Estimates, from a fitted model

Columns: ML-estimated band gap [electron volts]; ML-estimated enthalpy of formation from the elements [eV/atom]
K3GdMo3O12 [Cc] = 3.61, -2.4
B₀.₆Ga₀.₄N = 4.99, -1.0
Li₀.₉Mg₀.₁Ge₁.₉Ga₀.₁N₃ = 3.81, -0.53
Se0.99Te0.01 = 1.86, 0.03
Na₀.₀₄Ag₁.₉₆NiPtO₄ = 1.47, -0.68
Y₃ErSe₂O₁₀ = 4.62, -2.9
Cs₃CoBr₀.₇₅Cl₄.₂₅ = 3.76, -1.9
Ba₂Ti₄O₉F₂ = 3.20, -3.5